Machine-learning estimates, not calculations

{"formula": "hexagonal Nb2AlC(0001)/rhombohedral InSe(0001)", "xc": "ML-predicted r2SCAN+rVV10", "remark": "this method failed a lab check: work of separation", "work of separation per unit area [J/m²]": 2.2}
{"formula": "Os(0001) bonded to anti-CdI2-type Nb2C(0001)", "xc": "ML-predicted r2SCAN+rVV10", "remark": "this method has passed no lab check, and failed one on pairs that react", "interface separation energy [J/m²]": 6}
{"formula": "SnSe(010) (Cmcm)/tetragonal PbClF(001)", "xc": "ML-predicted r2SCAN+rVV10", "work of separation per unit area [J/m²]": 0.3}
{"formula": "tetragonal AgGaS2(110)/cubic NaCl(100)", "xc": "ML-predicted r2SCAN+rVV10", "work of separation per unit area [J/m²]": 0.3}